Crystal; Symmetry; Method; Surface energy γ [J m-2]
(101) FeIr5Pt3 surface; #132; ML-DFT (r2SCAN); 2.40
(0001) TlTa3O6 surface; #148; ML-r2SCAN+rVV10; 0.27